# Values estimated by a neural network for possibly hypothetical materials

formula & space group & functional & lowest plasmon [eV] \\
\hline
CdAg8Rh2Cl21 & P1 & ML-r2SCAN+rVV10 & 7 \\
orthorhombic SrPd5P3 & Cmcm & ML-DFT (r2SCAN) & 16 \\
orthorhombic SrScAl2Ga & Pmc2_1 & ML-DFT (r2SCAN) & 13 \\
Ta3NbBi2Al2 & P3m1 & ML-DFT (r2SCAN) & 18 \\
tetragonal Zn2Al2Ge & I4/mmm & ML-DFT (r2SCAN) & 15 \\
orthorhombic Hf3GaSi & Cmmm & ML-DFT (r2SCAN) & 18 \\
cubic ScAl2 & Fd-3m & ML-DFT (r2SCAN) & 15 \\
cubic Sc3SiC & Pm-3m & ML-DFT (r2SCAN) & 7 \\
monoclinic Ta4PtZn2 & C2/m & ML-DFT (r2SCAN) & 19 \\
orthorhombic SrCu5Sn5As9 & Cmcm & ML-DFT (r2SCAN) & 15 \\
tetragonal MgTiTa & P4/nmm & ML-DFT (r2SCAN) & 16 \\
orthorhombic AuTc3 & Cmcm & ML-DFT (r2SCAN) & 11 \\
tetragonal Ba2Ag3InP4 & P-4m2 & ML-r2SCAN+rVV10 & 12 \\
monoclinic Sr2ZrTiAg4Sn4 & P2 & ML-DFT (r2SCAN) & 12 \\
tetragonal La3ScCu4 & P4/mmm & ML-DFT (r2SCAN) & 12 \\
cubic ZrIr7 & Fm-3m & ML-DFT (r2SCAN) & 14 \\
monoclinic LaNi5Sn3GePt3 & Cc & ML-DFT (r2SCAN) & 15 \\
Sr4Pd2Al3 & C2/m & ML-DFT (r2SCAN) & 10 \\
tetragonal Cr4Pd5In & P4/mmm & ML-DFT (r2SCAN) & 10 \\
cubic YScRhZn & F-43m & ML-DFT (r2SCAN) & 13 \\
rhombohedral GaFeSnW & R3 & ML-DFT (r2SCAN) & 18 \\
tetragonal SrMg2IrZn & P4/mmm & ML-DFT (r2SCAN) & 11 \\
tetragonal Ag2RhCo & I4/mmm & ML-DFT (r2SCAN) & 10 \\
trigonal Ba4AlGa12CoIr2 & P3m1 & ML-DFT (r2SCAN) & 12 \\